Estimates, from a fitted model

Table. ML-estimated formation enthalpy [eV/atom].
hexagonal V2As0.5Se0.5C (P63/mmc) | -0.63
TiMn | -0.27
EuZn11 | -0.23
Sc2Cr4Cd2S11 | -1.20
Rb3ZnBr5 | -1.81
AlN2 | -0.80
CaSb3 | -0.51
TiMn7V2SnO19 | -2.23
tetragonal YGa4 (I4/mmm) | -0.47
Na7PS6 | -1.19
Cs3Sb7 | -0.37
SrCoCu2S4 | -0.86
I2O7 | -0.14
K3PF8 | -3.11
Cl2MoO4 | -1.07
Fe2Se3 | -0.35